Estimates, from a fitted model

Columns: ML-estimated stiffness coefficient C11 [gigapascals]; ML-estimated bulk modulus B [GPa]
Ho1 Pt1 Rh4, 300 203
Mo3Al7, 290 161
Bi1 Fe1 O6 Te1, 230 142
Rb1.66Fe1.1Ti6.9O16, 230 133
TiC0.8645Se0.0455, 460 223
K0.15Na0.85Br, 39 19.4
Br2 K1 Na1, 38 17.4
Cu10 Nb2 Nd1, 190 134
Pt0.8Co0.2, 330 255
Cu2 Lu1 N1 Si2, 250 137
Nb2.17Cr0.83 (space group Fd-3m), 270 203
Mn1 P1 Pt1, 190 136
Ni0.8Co0.2, 280 189
MnSi2, 330 152
Sc0.01V0.99, 230 157
Ba1 Hg1 Te3 Zn1, 60 31.9